Table 1. Selected properties of Fe0.29Co0.71. ML-estimated elastic constant C12: 130 GPa